Estimated by a model fitted to DFT

At the surrogate r2SCAN+rVV10 level, Zn (0001) deposited on Hf (10-10) shows a W_sep of 2.87 J/m².

According to surrogate r2SCAN+rVV10, Pm-3m FeRh(110) on R-3m Al4C3(0001) (remark: this method failed a lab check: work of separation) has a W_sep of 1.98 J/m².

According to surrogate r2SCAN+rVV10, Ti2C (100) deposited on Y2BiO2 (001) has a W_sep of 2.03 J/m².

According to surrogate r2SCAN+rVV10, Ag (111) deposited on YCu5 (10-10) has a W_sep of 2.36 J/m².

At the surrogate r2SCAN+rVV10 level, YGa2 (10-11) deposited on ThCl4 (101) (remark: this method failed a lab check: work of separation) shows a W_sep of 0.56 J/m².

According to surrogate r2SCAN+rVV10, Zn(0001) on RuO2(100) (rutile structure) (remark: this method has passed no lab check, and failed one on pairs that react) has a W_sep of 1.63 J/m².

According to surrogate r2SCAN+rVV10, Co2Si (100) deposited on HfS3 (001) (remark: this method failed a lab check: work of separation) has a W_sep of 2.04 J/m².

At the surrogate r2SCAN+rVV10 level, HfB2 (0001) deposited on As (0001) shows a W_sep of 2.64 J/m².

According to surrogate r2SCAN+rVV10, Sr(111) on S-ended Ti2SC(0001) (211 MAX structure) (remark: this method has passed no lab check, and failed one on pairs that react) has a W_sep of 2.36 J/m².

At the surrogate r2SCAN+rVV10 level, W5Si3 (100) deposited on Ta2C (10-10) shows a W_sep of 4.05 J/m².

At the surrogate r2SCAN+rVV10 level, TiAlN2 (001) [rock salt (100)] deposited on Ba2CaWO6 (110) (remark: this method failed a lab check: work of separation) shows a W_sep of 2.95 J/m².

At the surrogate r2SCAN+rVV10 level, V2C (110) deposited on WN (0001) shows a W_sep of 6.07 J/m².

According to surrogate r2SCAN+rVV10, Pm-3m SmRh(100) on Fm-3m Al(100) has a W_sep of 4.23 J/m².

At the surrogate r2SCAN+rVV10 level, PtIn2 (110) deposited on CdZnTe2 (112) [zincblende (110)] (remark: this method failed a lab check: work of separation) shows a W_sep of 0.99 J/m².

According to surrogate r2SCAN+rVV10, GaP (110) deposited on RbCl (110) has a W_sep of 0.29 J/m².

According to surrogate r2SCAN+rVV10, CdP2 (100) deposited on ZnSnF6 (01-12) has a W_sep of 0.66 J/m².

At the surrogate r2SCAN+rVV10 level, SrMnO3 (110) deposited on Cu3NbSe4 (110) shows a W_sep of 0.93 J/m².

According to surrogate r2SCAN+rVV10, tetragonal MoO2 (101) deposited on FeNi3 (111) has a W_sep of 2.31 J/m².

At the surrogate r2SCAN+rVV10 level, GdSb (100) deposited on TiGa3 (001) shows a W_sep of 1.78 J/m².

At the surrogate r2SCAN+rVV10 level, LiPd (0001) deposited on LaNbO4 (110) (remark: this method failed a lab check: work of separation) shows a W_sep of 0.93 J/m².

At the surrogate r2SCAN+rVV10 level, LaH2 (111) deposited on Th2N2Te (101) (remark: this method failed a lab check: work of separation) shows a W_sep of 0.85 J/m².

At the surrogate r2SCAN+rVV10 level, RuAl (111) deposited on Sc2C (0001) shows a W_sep of 3.86 J/m².

At the surrogate r2SCAN+rVV10 level, Ni2Si (001) deposited on Cu3Sn (100) shows a W_sep of 2.87 J/m².

According to surrogate r2SCAN+rVV10, Nb3Se4 (11-20) deposited on tetragonal MoO2 (001) has a W_sep of 1.09 J/m².

According to surrogate r2SCAN+rVV10, the NiAl (110)–Ta-terminated TaN (0001) (ε-TaN type) interface (remark: this method has passed no lab check, and failed one on pairs that react) has a W_sep of 4.99 J/m².

At the surrogate r2SCAN+rVV10 level, Ca (100) deposited on Pt3Ge (101) shows a W_sep of 2.79 J/m².

At the surrogate r2SCAN+rVV10 level, Pt(001) on BaSO4(100) (baryte structure) (remark: this method failed a lab check: a work of adhesion's change between two substrates) shows a W_sep of 0.53 J/m².

At the surrogate r2SCAN+rVV10 level, YH2 (111) deposited on SrPd2 (111) shows a W_sep of 1.5 J/m².

According to surrogate r2SCAN+rVV10, the Ir (001)–N-terminated ε-Fe2N-structured Ta2N (11−21) interface (remark: this method has passed no lab check, and failed one on pairs that react) has a W_sep of 3.89 J/m².

At the surrogate r2SCAN+rVV10 level, CoSi (111) deposited on Ti2GaC (0001) shows a W_sep of 5.07 J/m².

According to surrogate r2SCAN+rVV10, P63mc CdSe(10-10) on P-3m1 BaMg2As2(10-11) has a W_sep of 0.61 J/m².

At the surrogate r2SCAN+rVV10 level, HfSi2 (001) deposited on GaGeTe (0001) (remark: this method failed a lab check: work of separation) shows a W_sep of 0.4 J/m².